Calculated results with some random noise added

HfO2 (Pca21), Sr on Hf's site next to Ti on Hf's site; approximate HSE06; association energy for Sr_Hf(-2) + Ti_Hf(-1) → Sr_Hf–Ti_Hf(-3): 0.68 eV